Surrogate-model predictions

Im-3m W(100) on Fm-3m Al(110) was studied in ML-r2SCAN+rVV10, where its ideal work of separation (W_sep) equals 4.95 J/m2. Within ML-r2SCAN+rVV10, a cubic PdGa (100)/hexagonal Ru₇B₃ (101̄0) junction is found to have an ideal work of separation (W_sep) of 3.58 J/m2. Within ML-r2SCAN+rVV10, a trigonal BaMg₂Bi₂ (101̄1)/hexagonal InN (101̄0) junction is found to have an ideal work of separation (W_sep) of 1.19 J/m2. Sr(111) on PtCoO2(01−12) (delafossite structure) was studied in ML-r2SCAN+rVV10 (remark: this method has passed no lab check, and failed one on pairs that react), where its separation work equals 2.35 J/m2.